README: all listed values are machine-learned estimates of what the stated method would give and should not be cited as calculations or measurements. Some random noise has been added.

Modelling single-layer MoTe₂ containing Co substituting for Te and an extra W atom on the monolayer as nearest neighbours with ML-estimated hybrid DFT (HSE06), one finds that the defect binding energy (pair and separate parts all uncharged, positive means bound) is 0.15 eV.
Turning to C on N's site next to F on N's site in h-BN (P63/mmc), the ML-estimated hybrid DFT (HSE06) binding energy E$_{b}$ (neutral defects, positive = bound) amounts to 4.78 eV.
The relaxed work of separation (impurity left on the energetically preferred surface) that ML-estimated DFT (r2SCAN) assigns to W(110) bonded to LaAlO₃(11-20) with 1.2e15 N atoms per square centimetre in between (remark: not checked against measurements) is about 0.7 J/m^2.
The ML-estimated hybrid DFT (HSE06) number for the binding energy E_b for neutral pair from neutral constituents (positive means attraction) of the Hf_{i}-Ru_{i} complex in diamond cubic elemental silicon is about 0.88 eV.
This section concerns the NiAl(110)/B-ended ZrB₂(0001) stack with 0.62 ML of B between the layers (remark: not checked against measurements), whose interfacial work of separation (both surfaces relaxed, impurity retained by the one that binds it more strongly) in ML-estimated DFT (r2SCAN) is 2.26 J/m^2.
